Neural-network predictions for real and hypothetical materials (not calculations).

| compound | symmetry | system | functional | remark | result |
|---|---|---|---|---|---|
| YMgNb2B8 | Pbam | - | ML-DFT (r2SCAN) | - | room-temperature resistivity 21 uOhm cm |
| CsHgAlSe3 | P2_1/c | antisite Se on the Al sublattice (Se_Al), in the growth that favours it most | ML-r2SCAN+rVV10 with HSE06 band edges | further charges may be stable | midgap formation energy 1.2 eV |